Machine-learning estimates, not calculations

Within estimated DFT-HSE06, a vacancy on the Zr sublattice neighboring Se at the O position in hafnium zirconate (Pc) (chemically ordered alloy) (remark: shallow levels aren't counted) is found to have a (0/2-) level relative to the valence band maximum of 2.49 eV.
Within estimated DFT-r2SCAN, Mn migration by the interstitial mechanism in Si (Fd-3m) (diamond-cubic, charge -1) is found to have a migration barrier of 0.71 eV.